Estimates from a network trained on simulations for known or invented materials (not simulated directly).

ML-DFT (r2SCAN) run on BaNb2O6 (P21/c) finished: hydrostatic bulk modulus = 104 GPa
ML-DFT (r2SCAN) run on hexagonal Cu2 Hf3 In3 Pd1 (P-62m, No. 189) finished: Debye temperature = 297 K